Approximate values: calculated results with some random noise added.

With the approximate r²SCAN functional, the interfacial segregation energy relative to bulk GaAs for substitutional Sb on the As or P site at the In0.5Ga0.5P/GaAs(001) heterointerface (areal density 1.56 × 10¹⁴ cm⁻²) works out to about -0.02 eV.
For reference, the approximate r²SCAN interfacial segregation energy relative to bulk Si0.5Ge0.5 for Mg substituting for Ge or Si at the Si0.5Ge0.5/Si(001) heterointerface (areal density 1.69 × 10¹⁴ cm⁻²) (remark: the alloy is an ordered stand-in) is about 0.05 eV.
When Cl as an interstitial at the interface of Ge on Si(001) (0.84×10¹⁴ per cm²) (remark: another sort of site lies lower) is treated with approximate r²SCAN, the ΔE_seg (bulk Si → interface) is about -0.03 eV.
The approximate r²SCAN data give the interfacial segregation energy relative to bulk Al0.25Ga0.75As for the Al0.25Ga0.75As/GaAs(001) heterojunction with an interfacial Sb_As defect (areal density 0.78 × 10¹⁴ cm⁻²) as about -0.02 eV.
For Al in place of Ge or Si at the interface of Si0.5Ge0.5 on Si(001) (1.69×10¹⁴ per cm²) (remark: the alloy is an ordered stand-in), the ΔE_seg (bulk Si → interface) at the approximate HSE06 level of theory is -0.3 eV.
For Be in place of Ge or Si at the interface of Si0.5Ge0.5 on Ge(001) (1.55×10¹⁴ per cm²) (remark: the alloy is an ordered stand-in), approximate r²SCAN gives the ΔE_seg (bulk Ge → interface) as 0.03 eV.
The approximate r²SCAN value of the ΔE_seg (bulk Ge → interface) for interstitial O at the Ge/Si0.25Ge0.75(001) interface (areal density 0.79 × 10¹⁴ cm⁻²) (remark: the alloy is an ordered stand-in) is -1.79 eV.
We consider Sn substituting for Ge or Si at the Si0.5Ge0.5/Si(110) heterointerface (areal density 1.19 × 10¹⁴ cm⁻²) (remark: the alloy is an ordered stand-in), for which the approximate r²SCAN ΔE_seg (bulk Si → interface) is -0.05 eV.
Note that the approximate r²SCAN ΔE_seg (bulk Ge → interface) for an interstitial Na atom at the Si0.5Ge0.5-on-Ge(001) interface (areal density 1.55 × 10¹⁴ cm⁻²) (remark: the alloy is an ordered stand-in) is about 0.0 eV.
With the approximate r²SCAN functional, the ΔE_seg (bulk Si → interface) for Mg in place of Ge or Si at the interface of Ge on Si(110) (0.8×10¹⁴ per cm²) works out to -1.0 eV.
In approximate HSE06, the interfacial segregation energy relative to bulk Si0.5Ge0.5 associated with an interstitial Cl atom at the Si0.5Ge0.5-on-Si(001) interface (areal density 1.69 × 10¹⁴ cm⁻²) (remark: the alloy is an ordered stand-in) is 0.0 eV.
For reference, the approximate r²SCAN interfacial segregation energy relative to bulk GaAs for substitutional B on the Al or Ga site at the Al0.25Ga0.75As/GaAs(001) heterointerface (areal density 0.78 × 10¹⁴ cm⁻²) is 0.03 eV.
The entry for substitutional Te on the Ge site at the GaAs/Ge(001) interface (areal density 1.55 × 10¹⁴ cm⁻²) records the approximate r²SCAN ΔE_seg (bulk Ge → interface) as -0.19 eV.
We report the approximate r²SCAN ΔE_seg (bulk Si → interface) for an interstitial H atom at the Si0.75Ge0.25-on-Si(110) interface (areal density 0.6 × 10¹⁴ cm⁻²) (remark: the alloy is an ordered stand-in) as 0.06 eV.
